According to an ML model of the study of a defect (r2SCAN+rVV10, against HSE06's band edges), interstitial H in Ho2MgTe4 in Fd-3m (remark: further charges may be stable) has a ΔH_f of the defect at E_F = E_VBM + E_g/2 in its most favorable growth limit of 1.69 eV.

At the ML-r2SCAN meta-GGA level, tetragonal BaRe₄B₄ in P4₂/n, tetragonal (remark: without LO-TO splitting) shows a highest-frequency Γ mode without LO–TO splitting of 752 cm-1.

According to ML-r2SCAN+rVV10, P42/n Zr3Si(110) on P-3m1 HfSe2(0001) (remark: this method failed a lab check) has a separation work of 1.93 J/m².

According to ML-HSEsol, rhombohedral Ba₂AgP in R3m, rhombohedral (remark: without LO-TO splitting) has a highest-frequency Γ mode without LO–TO splitting of 200 cm-1.

At the ML-HSE06 + SOC level, InP/HgₓZn₁₋ₓSe (x = 0.375) (substrate: In₀.₉₃₇₅Al₀.₀₆₂₅P(001)) (remark: this method failed a lab check) shows a CBO (Hg₀.₃₇₅Zn₀.₆₂₅Se relative to InP) of -0.40 eV.

At the ML-r2SCAN+D3 level, Si₂₁Sb₁₉S₆₀ glass (at.%) (remark: a learned potential made the glass) shows an energy of formation of -0.46 eV/atom.

According to ML-r2SCAN meta-GGA, tetragonal HfIrPd₂ in P4/mmm, tetragonal has a ΔH_f of -0.77 eV/atom.

According to ML-r2SCAN with hybrid band edges, amorphous Si0.8Mg0.2O1.8 on SiGe (remark: a learned potential made the glass; this method failed a lab check) has a conduction-band offset ΔE_c (Si₀.₈Mg₀.₂O₁.₈ relative to SiGe) of 3.29 eV.

According to ML-r2SCAN and HSE06, orthorhombic LaNdSe₃ in Pnma, orthorhombic has a high-frequency dielectric constant ε_∞ of 7.83.

At the ML-r2SCAN meta-GGA level, orthorhombic AgPdAuO₄ in Imma, orthorhombic shows a shear elastic modulus of 23.9 GPa.

According to ML-r2SCAN+rVV10 with HSE06 band edges, Fm-3m Cs2PtCl6(100) on R-3m RbDyO2(10-14) (remark: 4f levels left out) has a VBO (Cs₂PtCl₆ relative to RbDyO₂) of -1.49 eV.

At the ML-r2SCAN+rVV10 level, Y(0001) on MgF2(110) (rutile structure) (remark: this method failed a lab check) shows an ideal work of separation (W_sep) of 1.01 J/m².

At the ML-r2SCAN meta-GGA level, RuNb5Se8 in Pm shows an estimated bandgap of 0.00 eV.

At the ML-r2SCAN meta-GGA level, the (0001) surface plane of hexagonal CaTiGe₃ in P6₃/mmc, hexagonal shows a surface energy per unit area of 1.01 J/m².

At the ML-r2SCAN+rVV10 level, tetragonal FrRbNaSb in P4mm, tetragonal (remark: without LO-TO splitting) shows a highest-frequency Γ mode without LO–TO splitting of 145 cm-1.

According to ML-r2SCAN+U, the (011̄) surface plane of triclinic Sr₄SnN₄ in P1̄, triclinic has a VBM depth below vacuum of 2.55 eV.